Machine-learning estimates, not calculations

- SiC [F-43m], Sc on interstitial sites, q = +3, 3C: ML-HSE06 migration barrier 2.84 eV